## LaxBi1−xInO3 (x = 0.5)/Ba0.5Pb0.5Sn0.25Ti0.75O3 heterostructure, strained to SrTiO3 (001)
an ML model of a dielectric-dependent hybrid + SOC results
remark: this method failed a lab check
electron barrier from the first layer into the second: -1.42 eV

## β-Al1.25In0.5Ga0.25O3/β-Ga2O3 heterostructure, strained to β-Al0.25In0.5Ga1.25O3 (010)
an ML model of a dielectric-dependent hybrid + SOC results
remark: this method failed a lab check
electron barrier from the first layer into the second: -0.49 eV